All values below are estimates from a machine-learned model of what the named method would give, not calculations or measurements. Some random noise has been added.

The impurity-modified work of separation obtained with ML-predicted r2SCAN+rVV10 for a layer of Au(001) on a substrate of Hf-ended orthorhombic perovskite-type SrHfO3(101) with H at an areal density of 3.0 nm^-2 sandwiched between them (remark: this method failed a lab check: a work of adhesion's change between two substrates) is 1.2 J/m2.
For reference, the ML-predicted r2SCAN relaxed work of separation (cost per unit area of detaching the film, with the impurity on the more favourable face) for Au(001)/PtCoO2(01-12) (delafossite structure) with 1.4e15 atoms/cm² of P between film and substrate (remark: not checked against measurements) is 1.39 J/m2.
Next is a vacancy whose nearest neighbours include three P and one Sb in Ge (remark: all defects neutral), where ML-predicted HSE06 puts the cumulative binding energy at about 5.9 eV.
Property: binding energy (cost of moving the two defects far apart, all species neutral); system: one vanadium atom in an interstitial position as a nearest neighbour of a single Au interstitial in polar orthorhombic HfO2; ML-predicted HSE06 value: about 2.52 eV.
If ML-predicted r2SCAN+rVV10 is used for Ru(0001) on rock salt-type TaN(001) with Cr at a dose of 2.1e14 cm^-2 where the two meet (remark: this method has passed no lab check, and failed one on pairs that react), the resulting relaxed film-substrate work of separation is about 4.43 J/m².
Going by ML-predicted HSE06, the pairwise binding energy for Au at a site normally held by Si and a single La atom replacing Ge on neighbouring sites in SiGe (remark: all defects neutral) should be 1.86 eV.
Going by ML-predicted r2SCAN, the segregation energy (dopant energy at the best interface site minus that inside the semiconductor) for a single H interstitial at the interface of SiGe3(001) with an overlayer of amorphous SiO2 (remark: an idealized interface; a learned potential made the glass) should be -1.05 eV.
